Output of a DFT surrogate for materials that may not exist:

Calculations on a (101)-oriented surface of Nb4WSi3 (I4/mcm) with ML-r2SCAN yield a work function of 4.1 eV.

Calculations on LaSmO3 (Pnma) with ML-r2SCAN yield an electronic permittivity by r2SCAN of 4.4.

With ML-HSE06 + spin-orbit coupling, we obtain for the junction between Al0.3125Ga0.6875As0.5P0.5 and Ga0.8125Al0.1875As, coherently strained to (001)-oriented GaAs (remark: this method failed a lab check) a hole barrier from the first layer into the second of -0.2 eV.

Calculations on Mg7GeN6 (Ibam) with ML-HSE06 yield an electronic permittivity of 4.8.